# Machine-learning estimates (not calculations)

With ML-r²SCAN+rVV10, we obtain for Pnma NiGe(001) on I4/mmm Pa(101) (remark: this method failed a lab check) a work of separation (WoS) of 3.39 J/m².
Calculations on Fm-3m Pt(110) on Pm-3m NiAl(110) with ML-r²SCAN+rVV10 (remark: this method failed a lab check) yield a work of separation (WoS) of 4.41 J/m².
With ML-r²SCAN+rVV10, we obtain for Fddd TiSi2(010) on Fm-3m Na2Te(110) (remark: this method failed a lab check) a work of separation (WoS) of 0.73 J/m².
Calculations on P-3m1 MgBr2(0001) on P63mc ZnO(10-10) with ML-r²SCAN+rVV10 (remark: this method failed a lab check) yield a work of separation (WoS) of 0.33 J/m².